Surrogate-model predictions

Calculations on cubic cadmium sulfide (110) with a Cu6Sn5 (100) overlayer with surrogate r2SCAN+rVV10 (remark: this method failed a lab check: work of separation) yield a work of separation of 0.92 J/m².